Crystal  Symmetry  Method  Remark  Result
Ho2Sc15Ga15Co3Au6  Pm  ML-DFT (r2SCAN)  -  electronic density of states N(E_F) with SO coupling 0.39 per eV per atom
Sc4InGeO  Cmcm  ML-DFT (r2SCAN)  -  square root of the mean-square Fermi velocity 2.1 ×10⁵ m/s
Ba₂SrF₆  I4/mmm, no. 139  ML-DFT (r2SCAN)  -  intensity of the strongest infrared line 995 km/mol
Ba3WN4  Pc  ML-r2SCAN shifted to the HSE06 gap  -  refractive-index anisotropy at 589 nm 0.05
L12 HfIr₃(111)/β-TeO₃(011̄2) interface, coincidence cell 4  -  ML-r2SCAN+rVV10 with HSE06 band edges  this method failed a lab check  p-type Schottky barrier height 3.2 eV
Ge5CdAs4  Pmm2  ML-r2SCAN+rVV10  -  Young's modulus 81 GPa
Ba₃SrTa₂GeO₁₁  R3, no. 146  ML-DFT (r2SCAN)  -  electron DOS mass m_de 4 m_e
YPdIn  C2/m, no. 12  ML-DFT (r2SCAN)  -  reflectance (λ = 650 nm) 56 %
Sc₄GaSnN  Cmcm, no. 63  ML-DFT (r2SCAN)  -  daylight transmittance of a 10 nm film 31 %
a-(In₂O₃)₀.₄(MgO)₀.₅₁₉(Ga₂O₃)₀.₀₈₁  -  ML-r2SCAN with HSE06's shift  a learned potential made the glass; this method failed a lab check  optical constant n at 633 nm 1.99
Rb2PdNd2S4  Fmmm  ML-r2SCAN shifted to the HSE06 gap  -  maximum theoretical PV efficiency for a 0.5-micrometer-thick absorber (direct absorption only) 22 %
Al₃CoNi₆Sn₁₂Mo₂  Pn3̄m, no. 224  ML-DFT (r2SCAN)  -  density ρ 7.9 g cm⁻³